Estimates for ideal, clean interfaces

a film of Gd2BiO2(101) (I4/mmm) on In6S7(001) (P21/m) was studied in ML-r²SCAN+rVV10 (remark: this method failed a lab check: work of separation), where its work of separation equals 1 J/m².
Within ML-r²SCAN+rVV10, a film of MnPt(110) (P4/mmm) on CsH(110) (Fm-3m) (remark: this method failed a lab check: work of separation) is found to have a work of separation of 1.1 J/m².
Within ML-r²SCAN+rVV10, a film of Co2MnAl(110) (Fm-3m) on Ta4AlC3(0001) (P63/mmc) is found to have a work of separation of 4.7 J/m².
Y(0001) on VN(001) (rock salt structure) was studied in ML-r²SCAN+rVV10 (remark: this method has passed no lab check, and failed one on pairs that react), where its work of separation equals 2.4 J/m².